{"formula": "tetragonal HgIn4P4S", "sg": "I-4, No. 82", "case": "neutral P vacancy defect (Vac_P), P-rich limit", "xc": "ML-r2SCAN meta-GGA", "formation energy [eV]": 2.23}
{"formula": "amorphous Zr0.7Mg0.3O1.7 on 4H-SiC", "xc": "ML-r²SCAN with hybrid band edges", "remark": "a learned potential made the glass; this method failed a lab check", "electron barrier [eV]": 0.46}
{"formula": "Sn4Te3Se", "sg": "Pm", "xc": "ML-HSE06 hybrid DFT", "estimated band gap [eV]": 0.47}
{"formula": "cubic Sn", "sg": "Fd-3m, No. 227", "case": "dilute Nb solute", "xc": "ML-r2SCAN meta-GGA", "heat of solution from its element [eV]": 2.75}